Values estimated by a neural network (not first-principles results):

Crystal, Theory, Remark, Static dielectric constant
Ge0.25Sb0.04Te0.45S0.26 glass, ML-r2SCAN, a learned potential made the glass, 17.7
Ga0.26Se0.74 glass, ML-r2SCAN, a learned potential made the glass, 11.3
amorphous Sn65Ge23Ga12 oxide, ML-r2SCAN, a learned potential made the glass, 13.1
Ge0.49Ca0.28B0.23O1.6 glass, ML-r2SCAN, a learned potential made the glass, 8.3
Ta0.69P0.21Na0.1O2.3 glass, ML-r2SCAN, a learned potential made the glass, 14.1
amorphous W55Ni45 oxide, ML-r2SCAN, a learned potential made the glass, 10.2
Ga0.63Zr0.37O1.69 glass, ML-r2SCAN, a learned potential made the glass, 15.5
K0.56Si0.22Zr0.17Al0.05O1.14 glass, ML-r2SCAN, a learned potential made the glass, 9.0
Si0.85Hf0.09Zr0.06O2 glass, ML-r2SCAN, a learned potential made the glass, 4.87
Nb0.49Hf0.34Y0.17O2.16 glass, ML-r2SCAN, a learned potential made the glass, 20.7
amorphous Ge27Ga32Te32Se9, ML-r2SCAN, a learned potential made the glass, 17.9
Hf0.5Al0.37Si0.08Sr0.05O1.76 glass, ML-r2SCAN, a learned potential made the glass, 13.4
amorphous Ta91Al9 oxide, ML-r2SCAN, a learned potential made the glass, 17.2
Si0.66La0.27B0.07O1.83 glass, ML-r2SCAN, a learned potential made the glass, 8.6
Zr0.71Al0.29O1.86 glass, ML-r2SCAN, a learned potential made the glass, 19.7
Ta0.65Na0.35O1.8 glass, ML-r2SCAN, a learned potential made the glass, 15.3
"hafnium aluminum oxynitride glass (Al/(Hf+Al) = 0.24, N/(N+O) = 0.36)", ML-r2SCAN, a learned potential made the glass, 20.3
Si0.42La0.21Sn0.2W0.17O2.06 glass, ML-r2SCAN, a learned potential made the glass, 10.4
Hf0.42Si0.41Zr0.17O2 glass, ML-r2SCAN, a learned potential made the glass, 11.4
Ge0.43Si0.07Sb0.07Te0.43 glass, ML-r2SCAN, a learned potential made the glass, 26.3
Ge0.12Se0.05S0.83 glass, ML-r2SCAN, a learned potential made the glass, 5.07
As0.13Sb0.4S0.47 glass, ML-r2SCAN, a learned potential made the glass, 20.4
Y0.57Al0.43O1.5 glass, ML-r2SCAN, a learned potential made the glass, 14.4
amorphous P81W19 oxynitride with 71% N, ML-r2SCAN, a learned potential made the glass, 9.5